# Predictions of a model fitted to DFT (not simulated directly)

Within ML-r²SCAN, Ta₄NbC₄ (001) (C2/m) is found to have an E_vac − E_F of 3.40 eV. Within ML-r²SCAN, Ti₂Ga₅Ge₂Pd₅ (212) (P4/mmm) is found to have an E_vac − E_F of 4.49 eV. Within ML-GGA-PBEsol, the (001) surface of Ni2Pt3 (P4/nmm) is found to have an E_vac − E_F of 5.52 eV. Within ML-r²SCAN, Gd₅Te₇ (101) (C2/m) is found to have an E_vac − E_F of 4.00 eV. Within ML-GGA-PBEsol, the (010) surface of Ta2ZnAl (Amm2) is found to have an E_vac − E_F of 4.74 eV. CsY₆Au₁₄ (115) (P4/mmm) was studied in ML-r²SCAN, where its E_vac − E_F equals 3.41 eV. Within ML-r²SCAN, the (0001) surface of NaZr6C3O6 (P-31m) is found to have an E_vac − E_F of 1.79 eV. Ir₂VAl (111) (P4/mmm) was studied in ML-r²SCAN, where its E_vac − E_F equals 4.89 eV. YNb₃C₃ (511̄) (C2/m) was studied in ML-r²SCAN, where its E_vac − E_F equals 3.58 eV. HfMoOs₄Al₂ (001) (P4/mmm) was studied in ML-r²SCAN, where its E_vac − E_F equals 3.76 eV. Within ML-r2SCAN+rVV10, the (0001) surface of V2SiO2 (R-3m) is found to have an E_vac − E_F of 5.27 eV. Ti₁₆Fe₁₂PdRh₃ (0001) (R3̄m) was studied in ML-r²SCAN, where its E_vac − E_F equals 3.84 eV.